Machine-learning estimates, not calculations

surrogate r²SCAN+rVV10 run on R-3m SnSb2Te4(0001) on Fm-3m Rb2Te(111) finished: work of separation per unit area = 0.22 J/m²
surrogate r²SCAN+rVV10 run on hexagonal Pt2B(0001) deposited on scheelite CaWO4(112) (remark: this method failed a lab check: work of separation) finished: work of separation per unit area = 0.77 J/m²
surrogate r²SCAN+rVV10 run on P-31m Ta2N(10-10) on P-3m1 SrMg2N2(10-11) (remark: this method failed a lab check: work of separation) finished: work of separation per unit area = 2.46 J/m²
surrogate r²SCAN+rVV10 run on hexagonal LaSeF(10-10) deposited on orthorhombic Sb2S3(100) finished: work of separation per unit area = 0.2 J/m²
surrogate r²SCAN+rVV10 run on Pm-3m YMg(111) on Pm-3m TmIn3(100) finished: work of separation per unit area = 2.32 J/m²
surrogate r²SCAN+rVV10 run on tetragonal YB4(100) deposited on 1T-PdTe2(0001) finished: work of separation per unit area = 1.99 J/m²
surrogate r²SCAN+rVV10 run on trigonal HfTe2(0001) deposited on D03 LaMg3(111) finished: work of separation per unit area = 1.23 J/m²
surrogate r²SCAN+rVV10 run on orthorhombic CaH2(001) deposited on cubic Ge(111) finished: work of separation per unit area = 1.19 J/m²
surrogate r²SCAN+rVV10 run on B2 TbMg(100) deposited on orthorhombic Bi2TeO5(100) (remark: this method failed a lab check: work of separation) finished: work of separation per unit area = 3.62 J/m²
surrogate r²SCAN+rVV10 run on half-Heusler ThNiSn(110) deposited on cubic InSb(110) finished: work of separation per unit area = 1.81 J/m²
surrogate r²SCAN+rVV10 run on orthorhombic LaRh(010) deposited on L12 NbIr3(110) finished: work of separation per unit area = 3.81 J/m²
surrogate r²SCAN+rVV10 run on orthorhombic La3TaO7(100) deposited on chalcopyrite CaGeN2(001) finished: work of separation per unit area = 1.25 J/m²